Estimates, from a fitted model

# ML-estimated thermal conductivity [W m⁻¹ K⁻¹]; ML-estimated Debye temperature [kelvin]
Ga₆Fe₂Sb₂O₁₅ is 3.94 440
Sn₂SeI₂ is 0.50 140
Tl₃SbS₂.₉Se₀.₁ is 0.374 120
TbAs₃H₆S₆ is 1.58 220
In₀.₉₉Cd₀.₀₁As is 17.3 240
LiHo(WS₄)₂ is 1.70 230
LaNi₈P₅ is 5.9 420
ZnAg8SO8 (I-4c2) is 0.79 200